Calculated results with some random noise added

The Sr–Cu complex (Sr(Hf)–Cu(i)) in monoclinic hafnia in P2_1/c was studied in approximate HSE, where its transition level above valence band (0/-1) equals 2.98 eV. Within approximate HSE, the Al–Mg complex (Al(B)–Mg(B)) in h-boron nitride in P6_3/mmc (remark: Al_B–Mg_B(+1) has rearranged away from the named sites; Al_B–Mg_B(0) has rearranged away from the named sites) is found to have a transition level above valence band (+1/0) of 1 eV. Within approximate HSE, C on Si's site next to S on C's site in 4H-SiC in P63mc (remark: C_Si–S_C can rearrange into a lower defect) is found to have a transition level above valence band (+1/0) of 2.29 eV. Within approximate HSE, an aluminum–nitrogen divacancy (V(Al)–V(N)) in wurtzite aluminum nitride in P6_3mc is found to have a transition level above valence band (+3/+2) of 1.11 eV.